Task: estimate the ML-HSE06 + spin-orbit coupling result for a Mg0.0625Cd0.9375Se/In0.375Al0.4375Ga0.1875Sb heterostructure on InAs(110) (remark: this method failed a lab check).
Answer: conduction-band edge of In0.375Al0.4375Ga0.1875Sb above that of Cd0.9375Mg0.0625Se 0.9 eV

Task: estimate the ML-HSE06 + spin-orbit coupling result for AlAs0.3125Sb0.6875/In0.5625Al0.125Ga0.3125As0.5Sb0.5 on GaSb(001) (remark: this method failed a lab check).
Answer: conduction-band edge of In0.5625Al0.125Ga0.3125As0.5Sb0.5 above that of AlAs0.3125Sb0.6875 -0.7 eV

Q: What does ML-HSE06 + spin-orbit coupling give for an AlAs/GaSb0.6875As0.3125 heterostructure on InP(110) (remark: this method failed a lab check)?
A: The conduction-band edge of GaAs0.3125Sb0.6875 above that of AlAs is -0.1 eV.

Q: What does ML-HSE06 + spin-orbit coupling give for an Al0.125Ga0.875As0.625Sb0.375/In0.25Ga0.75As0.875Sb0.125 heterostructure on InP(001) (remark: this method failed a lab check)?
A: The conduction-band edge of In0.25Ga0.75As0.875Sb0.125 above that of Al0.125Ga0.875As0.625Sb0.375 is -0.4 eV.

Task: estimate the ML-HSE06 + spin-orbit coupling result for a Ga0.8125Al0.1875N/In0.0625Al0.375Ga0.5625N heterostructure on GaN(0001) (remark: this method failed a lab check).
Answer: conduction-band edge of In0.0625Al0.375Ga0.5625N above that of Al0.1875Ga0.8125N 0.0 eV

Q: What does ML-HSE06 + spin-orbit coupling give for an Al0.1875In0.8125As/In0.4375Al0.1875Ga0.375As heterostructure on InP(001) (remark: this method failed a lab check)?
A: The conduction-band edge of In0.4375Al0.1875Ga0.375As above that of In0.8125Al0.1875As is 0.1 eV.

Q: What does ML-HSE06 + spin-orbit coupling give for a Cd0.625Zn0.375Se/Zn0.5625Cd0.3125Mg0.125Se heterostructure on Zn0.5Cd0.5Se(001) (remark: this method failed a lab check)?
A: The conduction-band edge of Zn0.5625Cd0.3125Mg0.125Se above that of Zn0.375Cd0.625Se is 0.3 eV.

Task: estimate the ML-HSE06 + spin-orbit coupling result for an In0.4375Ga0.5625As0.375Sb0.625/Al0.5625In0.4375As heterostructure on GaSb(001) (remark: this method failed a lab check).
Answer: conduction-band edge of In0.4375Al0.5625As above that of In0.4375Ga0.5625As0.375Sb0.625 0.2 eV

Task: estimate the ML-HSE06 + spin-orbit coupling result for In0.5Ga0.5As0.8125P0.1875/In0.5Al0.5As0.0625P0.9375 on In0.125Ga0.875As(001) (remark: this method failed a lab check).
Answer: conduction-band edge of In0.5Al0.5As0.0625P0.9375 above that of In0.5Ga0.5As0.8125P0.1875 0.5 eV

Task: estimate the ML-HSE06 + spin-orbit coupling result for In0.1875Al0.375Ga0.4375As/In0.4375Al0.5625As on GaAs0.3125Sb0.6875(001) (remark: this method failed a lab check).
Answer: conduction-band edge of In0.4375Al0.5625As above that of In0.1875Al0.375Ga0.4375As 0.1 eV

Q: What does ML-HSE06 + spin-orbit coupling give for In0.1875Al0.8125Sb/Hg0.6875Cd0.3125Se on Zn0.125Mg0.875Se(110) (remark: this method failed a lab check)?
A: The conduction-band edge of Hg0.6875Cd0.3125Se above that of In0.1875Al0.8125Sb is -1.2 eV.

Task: estimate the ML-HSE06 + spin-orbit coupling result for an In0.3125Ga0.6875As0.125Sb0.875/Hg0.6875Mg0.3125Se0.8125Te0.1875 heterostructure on GaSb(001) (remark: this method failed a lab check).
Answer: conduction-band edge of Hg0.6875Mg0.3125Se0.8125Te0.1875 above that of In0.3125Ga0.6875As0.125Sb0.875 -0.6 eV